Neural-network predictions for possibly hypothetical materials (not simulated directly):

formula, theory, remark, electron barrier [eV]
monolayer α-In2Se3 (octahedral In down) on Pd(100), ML-r²SCAN+rVV10 with HSE06 band edges, this method failed a lab check, -0.15
Cu (111)/1L SnS2 junction, ML-r²SCAN+rVV10 with HSE06 band edges, this method failed a lab check, 0.25
In (101)/1L MoS2 junction, ML-r²SCAN+rVV10 with HSE06 band edges, this method failed a lab check, 0.24
TiSe2/1L ZrSe2 junction, ML-r²SCAN+rVV10 with HSE06 band edges, this method failed a lab check, 0.54
Td-MoTe2/1L ZrS2 junction, ML-r²SCAN+rVV10 with HSE06 band edges, this method failed a lab check, 0.27
monolayer antimonene on Zn(0001), ML-r²SCAN+rVV10 with HSE06 band edges, this method failed a lab check, 0.71
monolayer BiOCl on Rh(111), ML-r²SCAN+rVV10 with HSE06 band edges, this method failed a lab check, -0.11
monolayer h-BN on Mg(0001), ML-r²SCAN+rVV10 with HSE06 band edges, this method failed a lab check, 2.53
ZrC (100)/1L PbI2 junction, ML-r²SCAN+rVV10 with HSE06 band edges, this method failed a lab check, -0.33
monolayer Sb2Te3 on Pd(111), ML-r²SCAN+rVV10 with HSE06 band edges, this method failed a lab check, 0.02
Co (10-10)/1L α-In2Se3 (tetrahedral In down) junction, ML-r²SCAN+rVV10 with HSE06 band edges, this method failed a lab check, 0.20
NbS2/1L MoSSe (S side down) junction, ML-r²SCAN+rVV10 with HSE06 band edges, this method failed a lab check, 1.55
monolayer WSe2 on Ti2CCl2, ML-r²SCAN+rVV10 with HSE06 band edges, this method failed a lab check, 1.25
NbSe2/1L MoSSe (S side down) junction, ML-r²SCAN+rVV10 with HSE06 band edges, this method failed a lab check, 1.18
Ti3C2Cl2/1L h-BN junction, ML-r²SCAN+rVV10 with HSE06 band edges, this method failed a lab check, 3.57
monolayer MoSi2N4 on RuAl(110), ML-r²SCAN+rVV10 with HSE06 band edges, this method failed a lab check, 0.62
Ni (100)/1L WS2 junction, ML-r²SCAN+rVV10 with HSE06 band edges, this method failed a lab check, 0.86
ZrSiSe/1L SnSe2 junction, ML-r²SCAN+rVV10 with HSE06 band edges, this method failed a lab check, 0.21
Pb (110)/1L PtTe2 junction, ML-r²SCAN+rVV10 with HSE06 band edges, this method failed a lab check, 0.63
Pt (100)/1L BiOCl junction, ML-r²SCAN+rVV10 with HSE06 band edges, this method failed a lab check, 0.16
Pb (111)/1L PdSe2 junction, ML-r²SCAN+rVV10 with HSE06 band edges, this method failed a lab check, 0.66
CoSi2 (111)/1L WSi2N4 junction, ML-r²SCAN+rVV10 with HSE06 band edges, this method failed a lab check, 1.93
NbS2/1L MoSe2 junction, ML-r²SCAN+rVV10 with HSE06 band edges, this method failed a lab check, 1.76
TiN (110)/1L MoSe2 junction, ML-r²SCAN+rVV10 with HSE06 band edges, this method failed a lab check, 0.42